Q: What does ML-r2SCAN+rVV10 give for Ag2Au3S3 (space group C2)?
A: The longitudinal sound velocity is 2.62 km/s.

Q: What does ML-DFT (r2SCAN) give for Fe2IrSn4 (space group R-3m)?
A: The longitudinal sound velocity is 4.18 km/s.

Task: estimate the ML-DFT (r2SCAN) result for YTi4AlGe3O17 (space group C2/c).
Answer: longitudinal sound velocity 7.82 km/s

Q: What does ML-DFT (r2SCAN) give for CaPt4Ga6 (space group P-6m2)?
A: The longitudinal sound velocity is 4.03 km/s.

Q: What does ML-DFT (r2SCAN) give for KAsF6 (space group R-3)?
A: The longitudinal sound velocity is 3.16 km/s.

Q: What does ML-DFT (r2SCAN) give for Rh2Pd (space group P-3m1)?
A: The longitudinal sound velocity is 5.67 km/s.

Q: What does ML-DFT (r2SCAN) give for ThScSe2 (space group P4/mbm)?
A: The longitudinal sound velocity is 4.44 km/s.

Task: estimate the ML-DFT (r2SCAN) result for Zr5TiRh6 (space group Cmmm).
Answer: longitudinal sound velocity 4.92 km/s

Task: estimate the ML-DFT (r2SCAN) result for LiMn10O18 (space group P21/c).
Answer: longitudinal sound velocity 7.25 km/s

Q: What does ML-DFT (r2SCAN) give for ZrCrPd (space group Imma)?
A: The longitudinal sound velocity is 5.09 km/s.

Task: estimate the ML-DFT (r2SCAN) result for Sr2Au4InAl3 (space group P-4m2).
Answer: longitudinal sound velocity 3.61 km/s

Task: estimate the ML-r2SCAN+rVV10 result for Hg5Te4O (space group R3m).
Answer: longitudinal sound velocity 2.63 km/s